Surrogate-model predictions

Calculations on cubic TmTl(100) on a cubic ZrN(100) substrate with ML-r2SCAN+rVV10 yield an interfacial work of separation of 2.2 J m-2. With ML-r2SCAN+rVV10, we obtain for F-43m CdS(100) on P-43n Ag3PO4(100) an interfacial work of separation of 1.1 J m-2. Calculations on CuAu(101) in contact with ZrO2(001) (baddeleyite type) with ML-r2SCAN+rVV10 (remark: this method failed a lab check: a work of adhesion's change between two substrates) yield an interfacial work of separation of 1.1 J m-2. With ML-r2SCAN+rVV10, we obtain for monoclinic Nb6C5(11-1) on an orthorhombic CuSbS2(001) substrate (remark: this method failed a lab check: work of separation) an interfacial work of separation of 2.7 J m-2. With ML-r2SCAN+rVV10, we obtain for TiAl(101) in contact with Ta-terminated ε-Fe2N-structured Ta2N(10−11) (remark: this method has passed no lab check, and failed one on pairs that react) an interfacial work of separation of 4.2 J m-2. With ML-r2SCAN+rVV10, we obtain for cubic MgAu(111) on a cubic YB6(110) substrate an interfacial work of separation of 2.3 J m-2. Calculations on cubic Sc3InN(100) on an orthorhombic Ag3Sn(001) substrate with ML-r2SCAN+rVV10 yield an interfacial work of separation of 2.1 J m-2. Calculations on cubic FeNi3(100) on a hexagonal Cr2AlC(0001) substrate with ML-r2SCAN+rVV10 yield an interfacial work of separation of 6.1 J m-2. With ML-r2SCAN+rVV10, we obtain for P63/mmc Ti(10-11) on P6/mmm VB2(10-11) an interfacial work of separation of 5 J m-2. Calculations on hexagonal MnAs(10-11) on a cubic Pb(100) substrate with ML-r2SCAN+rVV10 yield an interfacial work of separation of 1.2 J m-2. With ML-r2SCAN+rVV10, we obtain for hexagonal Co(0001) on a GaSe(0001) [P-6m2] substrate (remark: this method failed a lab check: work of separation) an interfacial work of separation of 0.7 J m-2. Calculations on tetragonal Fe2B(001) on an orthorhombic BiGaO3(100) substrate with ML-r2SCAN+rVV10 (remark: this method failed a lab check: work of separation) yield an interfacial work of separation of 2.2 J m-2. With ML-r2SCAN+rVV10, we obtain for cubic Mo(100) on a cubic PtP2(100) substrate (remark: this method failed a lab check: work of separation) an interfacial work of separation of 3.7 J m-2. With ML-r2SCAN+rVV10, we obtain for P21/m ZrTe3(001) on Pnma LaLuO3(100) (remark: this method failed a lab check: work of separation) an interfacial work of separation of 0.6 J m-2. Calculations on TiAl(101) in contact with B-terminated aluminium diboride-structured NbB2(0001) with ML-r2SCAN+rVV10 (remark: this method has passed no lab check, and failed one on pairs that react) yield an interfacial work of separation of 4.5 J m-2. With ML-r2SCAN+rVV10, we obtain for R-3c InF3(10-14) on Pnma GdAlO3(100) an interfacial work of separation of 3.1 J m-2.